At the ML model of the study of adsorption in HSE06 (starting from r2SCAN's structures) level, the (111) surface of NbCuGa (P4/nmm) shows a CO adsorption energy (HSE06) of -1.78 eV.